Neural-network predictions for materials that may not exist (not simulated directly):

At the ML-r²SCAN level, Mg8Zr32Sc21Rh3 (P-1, No. 2) shows an unscreened plasma frequency of 1.48 eV. At the ML-r2SCAN+rVV10 with HSE06 band edges level, BeO2H2(101) [P2_12_12_1] contacted by Zr3Te(110) [I-4] (remark: this method failed a lab check) shows a φBn of 1.69 eV.